{"compound": "triclinic Pd6SrSb3", "space_group": "P1", "method": "ML-r²SCAN", "energy of formation [eV per atom]": -0.57}
{"compound": "single-layer GaSe/Ag(111)", "method": "ML-r2SCAN+rVV10", "unrelaxed work of separation [J/m²]": 0.50}
{"compound": "hexagonal Mg3BiO5", "space_group": "P6_3/mmc", "method": "ML-r2SCAN+rVV10", "predicted band gap [eV]": 0.00}
{"compound": "hexagonal Mo9YLa2K3O24", "space_group": "P6_3mc", "method": "ML-r2SCAN+rVV10", "energy of formation [eV per atom]": -2.49}
{"compound": "Li2BiPaO6", "space_group": "R-3", "method": "ML-HSE06", "predicted band gap [eV]": 3.44}
{"compound": "orthorhombic CrDySe3", "space_group": "Pnma", "system": "Cr_i center", "method": "ML-DD-RSH-CAM", "remark": "further charges may be stable; 4f levels left out", "transition level above valence band (0/-1) [eV]": 0.89}
{"compound": "monoclinic Y3O4F", "space_group": "C2/m", "method": "ML-r²SCAN", "bulk modulus [GPa]": 137}
{"compound": "amorphous Ga13S83Te4", "method": "ML-r2SCAN+rVV10", "remark": "a learned potential made the glass", "formation energy [eV/atom]": -0.12}
{"compound": "CaAl2Te4", "space_group": "P4/nbm", "system": "interstitial Te", "method": "ML-r2SCAN+rVV10 with HSE06 band edges", "remark": "further charges may be stable", "transition level above valence band (+1/0) [eV]": 1.12}
{"compound": "BaRu2Sb2", "space_group": "I4/mmm", "method": "ML-r2SCAN+rVV10", "shear modulus [GPa]": 41.3}
{"compound": "HgZn3Se4", "space_group": "P-4m2", "method": "ML-r2SCAN+rVV10", "remark": "without LO-TO splitting", "top optical phonon [cm⁻¹]": 229}
{"compound": "RbCeTeS", "space_group": "R3m", "system": "(0001) surface", "method": "ML-r²SCAN", "ionization potential [eV]": 1.35}
{"compound": "monoclinic PtCoSi2(10-1) surface", "space_group": "P2_1/m", "method": "an ML model of the study of adsorption in HSE06+D4 (starting from r2SCAN's structures)", "adsorption energy of H by HSE06+D4 [eV]": -0.81}
{"compound": "cubic Mn", "space_group": "Im-3m", "system": "dilute limit of Se doping", "method": "ML-r²SCAN", "heat of solution from its element [eV]": 0.11}
{"compound": "HgNbF6", "space_group": "C2/m", "method": "ML-r²SCAN", "remark": "without LO-TO splitting", "top optical phonon [cm⁻¹]": 670}
{"compound": "trigonal W2TaSc2C5", "space_group": "P3m1", "method": "ML-r²SCAN", "shear modulus [GPa]": 197}
{"compound": "monoclinic Ga2SnKO4", "space_group": "P2_1", "method": "ML-HSE06", "predicted band gap [eV]": 2.25}
{"compound": "trigonal SnHgSr", "space_group": "P3m1", "system": "neutral V_Sn center, Sn-rich", "method": "ML-r2SCAN+rVV10", "defect formation energy [eV]": 1.49}
{"compound": "amorphous Te26Mg4As70", "method": "ML-HSE06", "remark": "a learned potential made the glass", "predicted gap without tail states [eV]": 1.53}
{"compound": "orthorhombic La4Te2S3(111) surface", "space_group": "Cmce", "method": "ML-r2SCAN+rVV10", "surface energy [J/m²]": 0.78}
{"compound": "Sr0.5Pb0.5Hf0.75Sn0.25O3/LaInO3 on AgSbO3(001)", "method": "an ML model of a dielectric-dependent hybrid + SOC", "remark": "this method failed a lab check", "hole barrier from the first layer into the second [eV]": 0.56}
{"compound": "tetragonal Y2O2Te(103) surface", "space_group": "I4/mmm", "system": "from the bulk band edges", "method": "ML-r²SCAN", "ionization potential [eV]": 4.24}
{"compound": "monoclinic HfLi2O3", "space_group": "C2/m", "method": "ML-r2SCAN0", "predicted band gap [eV]": 7.54}
{"compound": "tetragonal MgCsKSiTe4", "space_group": "I-4", "method": "ML-HSE06", "predicted band gap [eV]": 2.25}